formula	symmetry	functional	ionic permittivity
ORb2	Fm-3m, no. 225	ML-r2SCAN	6.1
CdCl2H5NOPb5	C2/c, no. 15	ML-r2SCAN and r2SCAN+rVV10	10.5
Li2Ra3V2O7F4	C2/m	ML-r2SCAN	8.8
AlCsRbS4Tl	C2/c, no. 15	ML-r2SCAN	5.6
SnTiO4	I41/a	ML-r2SCAN	25.1
Ni2SSe3V	P3m1, no. 156	ML-PBEsol+U	1.04
HgO2Zn	C2/m, no. 12	ML-r2SCAN	4.21
AlLaMgO4	Imma, no. 74	ML-r2SCAN	17.2